Machine-learning estimates, not calculations

We ran estimated r2SCAN+rVV10 on R-3m AgScO2(01-12) on R-3m NaTlO2(10-14) and found that its work of separation is 1.39 J/m².
When a rhombohedral KErS₂ (101̄4)/rhombohedral KBrO₃ (112̄0) junction is calculated with estimated r2SCAN+rVV10, the work of separation is 0.5 J/m².
We ran estimated r2SCAN+rVV10 on Fddd TiSi2(111) on Fdd2 Sr3P4(110) (remark: this method failed a lab check: work of separation) and found that its work of separation is 1.08 J/m².
When a tetragonal WSi₂ (101)/hexagonal YSi₂ (101̄1) junction is calculated with estimated r2SCAN+rVV10, the work of separation is 2.03 J/m².
When a monoclinic TiO (201̄)/orthorhombic Rb₂P₃ (111) junction is calculated with estimated r2SCAN+rVV10 (remark: this method failed a lab check: work of separation), the work of separation is 1.27 J/m².
When CoAl(110) on YB-ended YB2(11−21) (aluminium diboride structure) is calculated with estimated r2SCAN+rVV10 (remark: this method has passed no lab check, and failed one on pairs that react), the work of separation is 3.39 J/m².
We ran estimated r2SCAN+rVV10 on a face-centered cubic Au (100)/orthorhombic AlTaO₄ (010) junction (remark: this method failed a lab check: work of separation) and found that its work of separation is 0.76 J/m².
We ran estimated r2SCAN+rVV10 on P63/mmc Tm(10-10) on Fm-3m Al(111) and found that its work of separation is 2.5 J/m².
We ran estimated r2SCAN+rVV10 on a cubic YIr₂ (111)/cubic TbHg (110) junction and found that its work of separation is 3.13 J/m².
We ran estimated r2SCAN+rVV10 on a hexagonal NbN (101̄0)/tetragonal TiAlN₂ (001) [rock salt (100)] junction and found that its work of separation is 4.25 J/m².
We ran estimated r2SCAN+rVV10 on a tetragonal Nb₅Se₄ (110)/tetragonal MoO₂ (100) junction and found that its work of separation is 0.91 J/m².
When Ni(001) on Ti-ended Ti5Si3(10−11) (Mn5Si3 structure) is calculated with estimated r2SCAN+rVV10 (remark: this method has passed no lab check, and failed one on pairs that react), the work of separation is 4.48 J/m².
We ran estimated r2SCAN+rVV10 on I4/mmm Y2BiO2(001) on Cmcm NiB(111) and found that its work of separation is 2.82 J/m².
We ran estimated r2SCAN+rVV10 on Y (0001) on a SnO (001) (litharge structure) substrate (remark: this method failed a lab check: a work of adhesion's change between two substrates) and found that its work of separation is 1.08 J/m².
We ran estimated r2SCAN+rVV10 on Ta (110) on a Zr-ended Zr₂SnC (0001) (211 MAX structure) substrate (remark: this method has passed no lab check, and failed one on pairs that react) and found that its work of separation is 4.09 J/m².
When an orthorhombic Sb₂Se₃ (101)/hexagonal YSF (101̄0) junction is calculated with estimated r2SCAN+rVV10, the work of separation is 0.46 J/m².